a-Ga0.6Sc0.4O1.09N0.27/GaN interface
functional: ML-r²SCAN with hybrid band edges
remark: a learned potential made the glass; this method failed a lab check
conduction band offset of Ga0.6Sc0.4O1.09N0.27 with respect to GaN: 0.81 eV

ClMn2Ti4 in No. 227, vacancy-mediated chlorine self-diffusion, path: the easiest
functional: ML-r²SCAN on a learned potential's paths
migration barrier: 2.06 eV

Gd10S21Te in No. 86
functional: ML-r²SCAN
E_f: -1.89 eV/atom

Y3Sc3Co8Si14 in Pmmn, (110) surface
functional: ML-r²SCAN+rVV10
vacuum work function: 4.11 eV

amorphous Pt54La46 oxide
functional: ML-r²SCAN+rVV10
remark: a learned potential made the glass
energy of formation: -2.41 eV/atom

Ho2ZrIn2Ir in P-62m
functional: ML-r²SCAN
remark: 4f levels left out
estimated band gap: 0.00 eV

NaLiZnTe2 in P3m1, (10-12) surface
functional: ML-r²SCAN+rVV10
IP: 4.81 eV

Ni3H in Pm-3n, (100) surface
functional: ML-r²SCAN
r²SCAN adsorption energy of N: -0.77 eV